Approximate values from a learned model for materials that may not exist (not calculations):

(C4H8N10)Cl2·2H2O (P-1) was studied in ML-r²SCAN+rVV10, where its hole effective mass equals 7.5 m₀. Within ML-r²SCAN+rVV10, Nb3Sn4 (P63/m) is found to have a G-modulus of 44.7 GPa. Within ML-r²SCAN+rVV10, the W2B(001)/MoO3(100) interface (remark: this method failed a lab check) is found to have a work of separation W_sep of 2.85 J m⁻². The (010) face of Rb3AuSi4 (Pmmn) was studied in ML-r²SCAN, where its ionization potential (IP) equals 1.76 eV. Within ML-r²SCAN, amorphous ZnO-Ga2O3-SnO2-In2O3 (25 mol% SnO2, 13.1 mol% Ga2O3 and 11.9 mol% In2O3, balance ZnO) (remark: a learned potential made the glass) is found to have a static dielectric constant of 14.1. Within ML-r²SCAN with hybrid band edges, amorphous PrYO3/GaN (remark: a learned potential made the glass; this method failed a lab check; 4f levels left out) is found to have a conduction-band offset ΔE_c (PrYO3 relative to GaN) of 1.44 eV. Ca-terminated orthorhombic perovskite-type CaTiO3(010) with a Cu(111) overlayer was studied in ML-r²SCAN+rVV10 with HSE06 band edges, where its n-type Schottky barrier height equals 1.18 eV. Within ML-r²SCAN with HSE06 band edges, a fluorine self-interstitial in Tl2SnF6 (P-3m1) (remark: further charges may be stable) is found to have an acceptor ionization energy (0/−) of 1.67 eV. Indium interstitial migration in In8As7P (F-43m) (ion charge: 3, path: the easiest) was studied in ML-r²SCAN+rVV10 on a learned potential's paths, where its migration barrier E_m equals 0.82 eV. MgCdTe2 (I-42d) was studied in ML-HSE06 with spin-orbit coupling where it matters, averaged at 300 K, over all directions, where its avg. m_h* at the HSE06 level equals 0.74 m₀. Within ML-r²SCAN, amorphous ZnO-GeO2-WO3 (22 mol% GeO2 and 13 mol% WO3, balance ZnO) (remark: a learned potential made the glass) is found to have a static dielectric constant of 12.0. HfZrO4 (HZO) (P21) was studied in ML-r²SCAN, where its static relative permittivity equals 22.3. Hafnium on the germanium site in RaHfGe3Se9 (P-6c2) was studied in ML-r²SCAN with HSE06 band edges (remark: further charges may be stable), where its charge-state transition level (+/0) referenced to the VBM equals 0.14 eV. The (120) surface of Sc10S19 (P42/n) (from the bulk band edges) was studied in ML-r²SCAN, where its ionization potential (IP) equals 5.42 eV. Within ML-r²SCAN, ZnSbO2I (Cmcm) is found to have a predicted E_gap of 2.46 eV. Within ML-r²SCAN, CrCu2Ni2Pt11Au (Imm2) is found to have a bulk modulus B_0 of 229 GPa.